Estimates for ideal, clean interfaces

[ML-predicted r2SCAN+rVV10] orthorhombic CaH₂ (100)/cubic YPtSb (110) interface: work of separation = 1.18 J/m²
[ML-predicted r2SCAN+rVV10] R-3m LiPb(01-12) on Pm-3n V3Sb(110): work of separation = 2.71 J/m²
[ML-predicted r2SCAN+rVV10] cubic SrMg (100)/trigonal SiTe₂ (011̄1) interface: work of separation = 2.28 J/m²
[ML-predicted r2SCAN+rVV10] In (101)/Ta-terminated Ta₂AlC (0001) stack (remark: this method has passed no lab check, and failed one on pairs that react): work of separation = 3.12 J/m²
[ML-predicted r2SCAN+rVV10] rhombohedral BaSnF₆ (101̄0)/tetragonal CaZnF₄ (001) interface: work of separation = 0.8 J/m²
[ML-predicted r2SCAN+rVV10] Au (111)/Nb₂O₅ (100) stack (remark: this method failed a lab check: a work of adhesion's change between two substrates): work of separation = 0.62 J/m²
[ML-predicted r2SCAN+rVV10] cubic InTe (110)/rhombohedral ZnGeO₃ (0001) interface (remark: this method failed a lab check: work of separation): work of separation = 0.68 J/m²
[ML-predicted r2SCAN+rVV10] P63/mmc K3P(0001) on Fm-3m Xe(111): work of separation = 0.15 J/m²